Neural-network predictions (not calculations)

compound & symmetry & theory & wavelength (dip in reflectance) [nm] \\
\hline
V4CrIr & #123 & ML-r2SCAN meta-GGA & 470 \\
LaTiCo2In & #119 & ML-r2SCAN meta-GGA & 560 \\
Mg4Pd3 & #191 & ML-r2SCAN meta-GGA & 431 \\
Sc5Si8PW6C & #99 & ML-r2SCAN meta-GGA & 524 \\
Pa4PSe5 & #12 & ML-r2SCAN+rVV10 & 543 \\
Th3Si3Sn2 & #147 & ML-r2SCAN meta-GGA & 477 \\
La2Hf4GeSb3 & #115 & ML-r2SCAN meta-GGA & 524 \\
Ir5Zn8 & #217 & ML-r2SCAN meta-GGA & 468 \\
LaCaGa4 & #71 & ML-r2SCAN meta-GGA & 500 \\
La12Ni5Zn & #71 & ML-r2SCAN meta-GGA & 446 \\
La10Y2Al2Zn13 & #71 & ML-r2SCAN meta-GGA & 613 \\
BaLaHfTiCo2 & P-4m2 & ML-r2SCAN meta-GGA & 499 \\
CaLa3Pd4 & #229 & ML-r2SCAN meta-GGA & 469 \\
Ta4CrSnC2 & #5 & ML-r2SCAN meta-GGA & 450 \\
Al3Ga3SnPd8Pt & #187 & ML-r2SCAN meta-GGA & 528 \\
SrSc2N3 & #71 & ML-r2SCAN meta-GGA & 548 \\